Machine-learning estimates, not calculations

Formula	Space group	System	Theory	Remark	Result
alpha-alumina	-	Ni_i-V_O complex	ML-HSE06	shallow levels aren't counted	transition level above valence band (0/-1) 7.01 eV
monoclinic ZrO2	P21/c	C on Zr's site next to a vacancy of Zr	surrogate HSE06	shallow levels aren't counted	transition level above valence band (-1/-2) 1.85 eV
HfZrO4	Pc	Sc on Zr's site next to a vacancy of Hf, an ordered alloy	ML-predicted HSE06	shallow levels aren't counted	transition level above valence band (-3/-5) 2.15 eV
wurtzite aluminum nitride	P63mc	Zr_Al-O_N complex	ML-predicted HSE06	shallow levels aren't counted	transition level above valence band (+2/+1) 3.62 eV
silicon-I	-	Fe_i-Te_Si complex	ML-predicted HSE06	shallow levels aren't counted	transition level above valence band (+1/0) 0.89 eV
alpha-gallium nitride	-	Na_i-O_N complex	estimated HSE06	shallow levels aren't counted	transition level above valence band (+2/0) 3.04 eV
C	Fd-3m	vacancy of C next to interstitial vanadium (V, which isn't a vacancy)	estimated HSE06	shallow levels aren't counted	transition level above valence band (+2/+1) 0.37 eV
monoclinic hafnium oxide	P21/c	Mn_i-Ti_Hf complex	ML-estimated HSE06	shallow levels aren't counted	transition level above valence band (+3/+2) 2.15 eV